ML estimates for possibly hypothetical materials (not first-principles results)

We ran ML-r²SCAN on ZrPd3 on AlGaSb2(001) and found that its γ_int is 0.68 J m-2.
When La5Si3 on 6H-SiC(0001) is calculated with ML-r²SCAN, the γ_int is 1.51 J m-2.
We ran ML-r²SCAN on PtPb4 on AlN(10-10) and found that its γ_int is 2.13 J m-2.
We ran ML-r²SCAN on Pd2B on AlN(000-1) and found that its γ_int is 1.79 J m-2.
We ran ML-r²SCAN on the gallium nitride (000-1)/gold interface and found that its γ_int is 1.14 J m-2.
When the CdZnTe2 (110)/chromium monoboride interface is calculated with ML-r²SCAN, the γ_int is 2.25 J m-2.
We ran ML-r²SCAN on the gallium antimonide (110)/VPt3 interface and found that its γ_int is 0.14 J m-2.
When the Ga2AsP (001)/tantalum interface is calculated with ML-r²SCAN, the γ_int is 0.13 J m-2.
We ran ML-r²SCAN on Ru2B3 on Si(110) and found that its γ_int is 0.81 J m-2.
We ran ML-r²SCAN on the zinc telluride (110)/Ir2Si interface and found that its γ_int is 1.23 J m-2.
When the InGaAs2 (001)/ZrCu5 interface is calculated with ML-r²SCAN, the γ_int is 0.38 J m-2.
When CaSi2 on AlAs(001) is calculated with ML-r²SCAN, the γ_int is -0.26 J m-2.
When the β-Ga2O3 (100)/rhodium ditelluride interface is calculated with ML-r²SCAN, the γ_int is 1.24 J m-2.
We ran ML-r²SCAN on the AlGaN2 (0001)/YAu interface and found that its γ_int is 0.50 J m-2.
We ran ML-r²SCAN on the gallium nitride (000-1)/rhenium trioxide interface and found that its γ_int is -1.16 J m-2.
When Ti2Ga on GaN(0001) is calculated with ML-r²SCAN, the γ_int is -0.81 J m-2.